Within ML-r²SCAN, Y$_3$VRu$_2$ (Cmcm) is found to have an estimated band gap of 0.00 eV.

amorphous Y52La33Si9Ta6 oxide was studied in an ML model of a learned potential, where its density equals 5.45 g/cm^3.

Interstitial nitrogen (N$_{i}$) diffusion in La$_3$MgN$_3$ (P4/mmm) (path: the easiest) was studied in ML-r2SCAN on a learned potential's paths, where its diffusion energy barrier equals 1.04 eV.

the junction between NaSb$_{0.75}$Ta$_{0.25}$O$_3$ and LaGaO$_3$, (001) orientation, at the in-plane lattice constant of Ba$_{0.5}$Pb$_{0.5}$Hf$_{0.75}$Ti$_{0.25}$O$_3$ was studied in an ML model of a dielectric-dependent hybrid+SOC (remark: this method failed a lab check), where its ΔE$_c$ (LaGaO$_3$ relative to NaTa$_{0.25}$Sb$_{0.75}$O$_3$) equals 2.30 eV.

The (210) face of Mo$_3$Ni$_3$N (Fd-3m) was studied in ML-r²SCAN, where its surface energy equals 2.78 J/m².

The (001) face of CsBeVS$_3$ (Cmcm) (from the bulk band edges) was studied in ML-HSE, where its VBM depth below vacuum equals 4.68 eV.

the Ag$_2$F(01-11)/Si(100) interface was studied in ML-r2SCAN+rVV10 with HSE06 band edges (remark: this method failed a lab check), where its n-type SBH equals 0.68 eV.

cubic NdCu4Au (#216) was studied in ML-r²SCAN, where its bulk modulus K equals 122 GPa.

Cd3Hg3Te2O10 (P2/c) was studied in ML-r²SCAN, where its ε$_{inf}$ equals 4.85.

ZrPtAg (Pmc21) was studied in ML-r²SCAN, where its formation energy per atom equals -0.73 eV per atom.

Within ML-r²SCAN, the (20-21) face of Sm (samarium metal) (P6$_3$/mmc) is found to have a r²SCAN adsorption energy of S of -3.88 eV.

The (100) face of Pb$_2$Cr$_2$F$_{10}$·Rb$_2$O (Cmce) was studied in ML-r2SCAN+U, where its VBM depth below vacuum equals 5.52 eV.

the tetragonal zirconia-type HfO$_2$(101)–Pd(111) interface was studied in ML-r2SCAN+rVV10 with HSE06 band edges, where its n-type SBH equals 3.03 eV.

MgDyAlO$_4$ (P4$_1$22) was studied in ML-r²SCAN, where its ε$_∞$ (r2SCAN) equals 3.42.

amorphous La59Zr16Hf13Al12 oxynitride with 34% N was studied in ML-r²SCAN (remark: a learned potential made the glass), where its static dielectric constant equals 25.0.

The (110) face of Tl$_2$ZnHfSe$_2$O$_2$ (Pmn2$_1$) was studied in ML-r²SCAN, where its VBM depth below vacuum equals 5.15 eV.